Machine-learning estimates, not calculations

compound, space group, system, functional, remark, result
4H-SiC, -, Se at a site normally held by C next to Br on the C sublattice, surrogate HSE06, shallow levels aren't counted, ε(+1/0) − E_V 2.68 eV
HfZrO4, Pc, "nearest-neighbour configuration of a single Si atom replacing Zr and the Li_Hf substitutional defect, an ordered alloy", ML-predicted HSE06, shallow levels aren't counted, transition level for -1/-3 relative to the VBM 1.76 eV
α-quartz SiO2, -, Cd occupying one Si site adjacent to a single Li interstitial, ML-estimated HSE06, shallow levels aren't counted, transition level above valence band (+1/0) 0.76 eV
wurtzite GaN, -, Al occupying one Ga site next to an extra Cl atom between lattice sites, ML-HSE06, shallow levels aren't counted, ε(0/-1) − E_V 2.53 eV